PtCuY2 in Amm2
functional: ML-DFT-r2SCAN
resistivity × MFP, worst axis: 21.3 ×10⁻¹⁶ Ω m²

Mg3Sr4Te8 in P-4m2
functional: ML-r2SCAN+rVV10
resistivity × MFP, worst axis: 767 ×10⁻¹⁶ Ω m²

PtCuS2 in P6222
functional: ML-DFT-r2SCAN
resistivity × MFP, worst axis: 37.9 ×10⁻¹⁶ Ω m²

Mo2Ni3Pd4 in C2/m
functional: ML-DFT-r2SCAN
resistivity × MFP, worst axis: 21.0 ×10⁻¹⁶ Ω m²

AuNaGe in Imm2
functional: ML-DFT-r2SCAN
resistivity × MFP, worst axis: 31.7 ×10⁻¹⁶ Ω m²

LaZn3Ga2 in C2/m
functional: ML-DFT-r2SCAN
resistivity × MFP, worst axis: 33.7 ×10⁻¹⁶ Ω m²

Pt2Pd3Ge4 in C2/m
functional: ML-DFT-r2SCAN
resistivity × MFP, worst axis: 21.8 ×10⁻¹⁶ Ω m²

RaMn2Sc in P63/mmc
functional: ML-DFT-r2SCAN
resistivity × MFP, worst axis: 79 ×10⁻¹⁶ Ω m²

Pd3PtAl4 in R3
functional: ML-DFT-r2SCAN
resistivity × MFP, worst axis: 24.1 ×10⁻¹⁶ Ω m²

Gd2SiZn in P21/m
functional: ML-DFT-r2SCAN
resistivity × MFP, worst axis: 43.5 ×10⁻¹⁶ Ω m²

Ga6ZrY in P4/mmm
functional: ML-DFT-r2SCAN
resistivity × MFP, worst axis: 13.4 ×10⁻¹⁶ Ω m²

Ga4Pd2RuSr in R-3m
functional: ML-DFT-r2SCAN
resistivity × MFP, worst axis: 78 ×10⁻¹⁶ Ω m²

Fe3Si4Ag9Sn4 in P4/mmm
functional: ML-DFT-r2SCAN
resistivity × MFP, worst axis: 40.9 ×10⁻¹⁶ Ω m²

Zn2FeTi6 in P-62m
functional: ML-DFT-r2SCAN
resistivity × MFP, worst axis: 32.5 ×10⁻¹⁶ Ω m²

PrCu2Si2 in I4/mmm
functional: ML-DFT-r2SCAN
resistivity × MFP, worst axis: 16.0 ×10⁻¹⁶ Ω m²

AlZnSb in Pnma
functional: ML-r2SCAN+rVV10
resistivity × MFP, worst axis: 131 ×10⁻¹⁶ Ω m²

Ta2Rh3Mg2 in R-3m
functional: ML-DFT-r2SCAN
resistivity × MFP, worst axis: 28.5 ×10⁻¹⁶ Ω m²

Ti6PdC4 in Cmcm
functional: ML-DFT-r2SCAN
resistivity × MFP, worst axis: 51 ×10⁻¹⁶ Ω m²

SiNi2GeSe2 in Pmc21
functional: ML-DFT-r2SCAN
resistivity × MFP, worst axis: 82 ×10⁻¹⁶ Ω m²

MoTaB in Pnma
functional: ML-DFT-r2SCAN
resistivity × MFP, worst axis: 20.6 ×10⁻¹⁶ Ω m²

CuNiGd in P-62m
functional: ML-DFT-r2SCAN
resistivity × MFP, worst axis: 20.0 ×10⁻¹⁶ Ω m²

Fe4Ca3As4 in Pm
functional: ML-DFT-r2SCAN
resistivity × MFP, worst axis: 364 ×10⁻¹⁶ Ω m²

MgPtAl in P4/nmm
functional: ML-DFT-r2SCAN
resistivity × MFP, worst axis: 14.8 ×10⁻¹⁶ Ω m²

Na18Ag6Ge4Ir2Pd3Rh5 in P3m1
functional: ML-DFT-r2SCAN
resistivity × MFP, worst axis: 126 ×10⁻¹⁶ Ω m²